{"formula": "double perovskite tricalcium tungstate", "xc": "ML-r²SCAN shifted to the HSE06 gap", "direct absorption coefficient at 589 nm [per μm]": 0.0}
{"formula": "Sr2NiNbO6", "sg": "C2/m", "xc": "ML-r²SCAN+U shifted to the HSE06 gap", "direct absorption coefficient at 589 nm [per μm]": 10.7}
{"formula": "Sr6PuSe4O4", "sg": "Fm-3m, no. 225", "xc": "ML-r²SCAN shifted to the HSE06 gap", "direct absorption coefficient at 589 nm [per μm]": 0.1}
{"formula": "LaInW2O8", "sg": "I-4, no. 82", "xc": "ML-r²SCAN+U shifted to the HSE06 gap", "direct absorption coefficient at 589 nm [per μm]": 0.0}
{"formula": "LiDyS2", "sg": "R-3m, no. 166", "xc": "ML-r²SCAN shifted to the HSE06 gap + spin-orbit coupling", "direct absorption coefficient at 589 nm [per μm]": 0.0}
{"formula": "CsRbC2O4", "sg": "Pmc2_1, no. 26", "xc": "ML-r²SCAN+rVV10 shifted to the HSE06 gap", "direct absorption coefficient at 589 nm [per μm]": 0.0}
{"formula": "FeSeO3", "sg": "Pnma", "xc": "ML-r²SCAN+U shifted to the HSE06 gap", "direct absorption coefficient at 589 nm [per μm]": 0.0}
{"formula": "YInSe3", "sg": "Ama2, no. 40", "xc": "ML-r²SCAN+rVV10 shifted to the HSE06 gap", "direct absorption coefficient at 589 nm [per μm]": 0.1}
{"formula": "CsInAs2S7", "sg": "C2", "xc": "ML-r²SCAN+rVV10 shifted to the HSE06 gap", "direct absorption coefficient at 589 nm [per μm]": 0.0}
{"formula": "BaLaCuSe2S", "sg": "Cmcm, no. 63", "xc": "ML-r²SCAN+rVV10 shifted to the HSE06 gap", "direct absorption coefficient at 589 nm [per μm]": 0.1}
{"formula": "FeNb2F12", "sg": "I-4, no. 82", "xc": "ML-r²SCAN+U+rVV10 shifted to the HSE06 gap", "direct absorption coefficient at 589 nm [per μm]": 0.0}
{"formula": "SiMoO4", "sg": "I4_1md, no. 109", "xc": "ML-r²SCAN+U shifted to the HSE06 gap", "direct absorption coefficient at 589 nm [per μm]": 10.0}
{"formula": "SrMnO2", "sg": "Pna21", "xc": "ML-r²SCAN+U shifted to the HSE06 gap", "direct absorption coefficient at 589 nm [per μm]": 0.0}
{"formula": "RbKC4N6", "sg": "C2/c", "xc": "ML-r²SCAN shifted to the HSE06 gap", "direct absorption coefficient at 589 nm [per μm]": 0.0}
{"formula": "H3AlO3", "sg": "P3_2, no. 145", "xc": "ML-r²SCAN+rVV10 shifted to the HSE06 gap", "direct absorption coefficient at 589 nm [per μm]": 0.0}
{"formula": "KNaPuS3", "sg": "Cmcm, no. 63", "xc": "ML-r²SCAN+rVV10 shifted to the HSE06 gap", "direct absorption coefficient at 589 nm [per μm]": 8.8}